Estimated by a model fitted to DFT

film of antimony selenide (100) on AlGaAs₂(112) [zincblende (110)] by ML-predicted r2SCAN+rVV10 → work of separation per unit area 0.4 J/m2
Pm-3m TmTl(111) on Fm-3m MgSe(100) by ML-predicted r2SCAN+rVV10 (remark: this method failed a lab check: work of separation) → work of separation per unit area 0.99 J/m2
film of ruthenium dioxide (110) on HgCdTe₂(112) [zincblende (110)] by ML-predicted r2SCAN+rVV10 (remark: this method failed a lab check: work of separation) → work of separation per unit area 0.91 J/m2
film of tantalum tetratelluride (100) on zirconium ditelluride (0001) by ML-predicted r2SCAN+rVV10 → work of separation per unit area 0.26 J/m2
film of chromium monoboride (021) on praseodymium dihydride (110) by ML-predicted r2SCAN+rVV10 → work of separation per unit area 3.01 J/m2
film of strontium stannate (001) on boron phosphide (110) by ML-predicted r2SCAN+rVV10 → work of separation per unit area 2.31 J/m2
P6/mmm LaCu2(10-11) on P4/mmm FePt(001) by ML-predicted r2SCAN+rVV10 → work of separation per unit area 3.56 J/m2
film of antimony(0001) on zirconium disilicide (010) by ML-predicted r2SCAN+rVV10 → work of separation per unit area 1.61 J/m2
film of ruthenium aluminide (110) on scandium niobate (110) by ML-predicted r2SCAN+rVV10 (remark: this method failed a lab check: work of separation) → work of separation per unit area 1.33 J/m2
film of rhodium(110) on bismuth telluride (0001) by ML-predicted r2SCAN+rVV10 (remark: this method failed a lab check: work of separation) → work of separation per unit area 2.3 J/m2
film of tungsten carbide (10-10) on monoclinic molybdenum dioxide (100) by ML-predicted r2SCAN+rVV10 → work of separation per unit area 2.09 J/m2
P63/mmc Hf3Al3C5(0001) on P63mc PbI2(0001) by ML-predicted r2SCAN+rVV10 (remark: this method failed a lab check: work of separation) → work of separation per unit area 0.61 J/m2
film of dinickel silicide (100) on barium hexafluoronickelate(IV) (10-10) by ML-predicted r2SCAN+rVV10 (remark: this method failed a lab check: work of separation) → work of separation per unit area 1.87 J/m2
P-6m2 NbN(10-11) on R32 Ni3S2(10-11) by ML-predicted r2SCAN+rVV10 → work of separation per unit area 3.07 J/m2
film of chromium aluminum carbide (0001) on YNi₂(110) by ML-predicted r2SCAN+rVV10 → work of separation per unit area 4.37 J/m2
film of trinickel silicide (111) on scandium trialuminide (111) by ML-predicted r2SCAN+rVV10 → work of separation per unit area 3.54 J/m2